Values estimated by a neural network for materials that may not exist

Formula & Theory & Unrelaxed interfacial cleavage energy [J/m²] \\
\hline
monolayer SnO on Cu(110) & ML-r2SCAN+rVV10 & 1.2 \\
Td-WTe$_{2}$/single-layer phosphorene & ML-r2SCAN+rVV10 & 0.3 \\
ZrSiSe/single-layer BiOCl & ML-r2SCAN+rVV10 & 0.2 \\
Re(0001)/single-layer phosphorene & ML-r2SCAN+rVV10 & 3.8 \\
PtTe/single-layer HfS$_{2}$ & ML-r2SCAN+rVV10 & 0.3 \\
Bi(0001)/single-layer antimonene & ML-r2SCAN+rVV10 & 0.3 \\
Ru(10$\bar{1}$0)/single-layer ZrS$_{3}$ & ML-r2SCAN+rVV10 & 4.4 \\
Au(110)/single-layer MoSSe (S side down) & ML-r2SCAN+rVV10 & 0.8 \\
Rh(100)/single-layer ZrSe$_{2}$ & ML-r2SCAN+rVV10 & 1.7 \\
Zr(10$\bar{1}$0)/single-layer MoSSe (S side down) & ML-r2SCAN+rVV10 & 3.7 \\
graphite/single-layer GaTe & ML-r2SCAN+rVV10 & 0.3 \\
Os(0001)/single-layer phosphorene & ML-r2SCAN+rVV10 & 3.7 \\